Surrogate-model predictions

1. NdSF(001) with a NaInS2(10-14) overlayer: ML-estimated r2SCAN+rVV10 interface separation energy 0.91 J/m2
2. RuAl(100) with a V(110) overlayer: ML-estimated r2SCAN+rVV10 interface separation energy 6.53 J/m2